Estimates, from a fitted model

Columns: ML-estimated heat of formation [eV/atom]; ML-estimated mean atomic volume [Å³ per atom]
In2Th | -0.42 27.0
strontium plutonate (SrPuO3) | -3.45 15.48
USc2Li4O8 | -3.12 10.88
Au2Ir4VTh2 | -0.70 18.07
CrThSrSiO8 | -3.02 13.68